Surrogate-model predictions

Calculations on cubic VTc (100) deposited on cubic TiPtSn (100) with surrogate r²SCAN+rVV10 (remark: this method failed a lab check: work of separation) yield a work of separation per unit area of 3.4 J/m2.
With surrogate r²SCAN+rVV10, we obtain for I4/mmm In(001) on I4/mcm Ir3Si(001) a work of separation per unit area of 3.3 J/m2.
Calculations on Sr(001) on TiAl-ended Ti3AlN(001) (antiperovskite structure) with surrogate r²SCAN+rVV10 (remark: this method has passed no lab check, and failed one on pairs that react) yield an interface separation energy of 1.2 J/m2.
Calculations on cubic Ba$_{3}$SnO (110) deposited on cubic yttrium dihydride (111) with surrogate r²SCAN+rVV10 yield a work of separation per unit area of 0.5 J/m2.
With surrogate r²SCAN+rVV10, we obtain for Fd-3m LiGa(100) on P42/nmc ZrO2(100) (remark: this method failed a lab check: work of separation) a work of separation per unit area of 1.2 J/m2.
Calculations on La(111) on HfO2(111) (baddeleyite structure) with surrogate r²SCAN+rVV10 (remark: this method failed a lab check: a work of adhesion's change between two substrates) yield an interface separation energy of 1.7 J/m2.
With surrogate r²SCAN+rVV10, we obtain for cubic TiTc (100) deposited on orthorhombic ditungsten carbide (111) a work of separation per unit area of 5.7 J/m2.
Calculations on trigonal IrGe$_{4}$ (10$\bar{1}$1) deposited on tetragonal tin dioxide (100) with surrogate r²SCAN+rVV10 (remark: this method failed a lab check: work of separation) yield a work of separation per unit area of 1.2 J/m2.
Calculations on monoclinic molybdenum dioxide (100) deposited on hexagonal YCo$_{5}$ (10$\bar{1}$0) with surrogate r²SCAN+rVV10 yield a work of separation per unit area of 2.2 J/m2.
With surrogate r²SCAN+rVV10, we obtain for orthorhombic chromium monoboride (111) deposited on tetragonal chromium dioxide (110) a work of separation per unit area of 2.4 J/m2.
Calculations on Hf(0001) on Ti2N(101) (anti-rutile structure) with surrogate r²SCAN+rVV10 (remark: this method has passed no lab check, and failed one on pairs that react) yield an interface separation energy of 3.8 J/m2.
Calculations on trigonal palladium ditelluride (0001) deposited on hexagonal tungsten carbide (10$\bar{1}$0) with surrogate r²SCAN+rVV10 yield a work of separation per unit area of 1.3 J/m2.